Estimates, from a fitted model

# ML-estimated direct band gap [eV]; ML-estimated bandgap [electron volts]; ML-estimated total thermal conductivity [W/m·K]; ML-estimated formation enthalpy [eV/atom]; ML-estimated shear modulus [GPa]
Er2Se3O8.7F0.3: 5.27 4.72 1.59 -2.13 24
Cs2SnO3 (cesium stannate): 4.33 3.78 1.34 -1.87 19
Cd0.98Na0.02O: 2.28 2.59 6.5 -1.34 47
GeTe0.4O0.6: 1.35 0.98 1.85 -0.77 17
Mg3Br2O2: 6.06 6.19 3.84 -2.53 35
NaH5O3: 6.54 6.32 2.06 -1.22 13
Zr0.995Re0.005S2: 2.17 1.79 8.3 -1.76 26
Al2ZrS5: 2.50 2.46 2.14 -1.54 35
(CH3NH3)3Sb2I9: 2.23 1.42 1.04 -0.30 5.6
NaAgSe: 1.29 1.17 0.78 -0.68 18
BiO0.15Se0.85I: 1.31 1.17 0.56 -0.42 12
BaHoCuTe3: 1.40 1.32 0.97 -1.40 21
TeAsH15C6I2 (P21/c): 3.36 2.57 1.65 -0.07 5.2
HoSeCl: 3.61 3.04 2.74 -2.32 19
CuH16C7N2Cl4: 2.37 2.29 2.08 -0.21 6.0
O4H3NSeBr2: 3.47 3.03 1.08 -0.39 6.6
BaCeN2: 1.57 1.58 3.80 -1.35 44
Al0.25Ga0.75P: 2.44 2.34 30.0 -0.59 53
GaSbH9Hf3Br3: 2.69 2.19 1.54 -0.61 14
NaSnSb: 0.55 0.38 1.60 -0.29 14
In2HgTe2.4S1.6: 1.31 1.30 0.78 -0.44 16
Cd2Bi2O7 (Fd-3m, no. 227): 1.41 1.85 2.53 -1.09 59
MoCl0.005S1.995: 1.88 1.85 80 -1.00 39
LiScVCrO6: 2.94 2.25 3.39 -2.80 56